Machine-learning estimates, not calculations

surrogate r2SCAN+rVV10 gives cubic LaSe (100) grown on cubic Ba$_3$SnO (100) an interfacial work of separation of 1 J/m^2.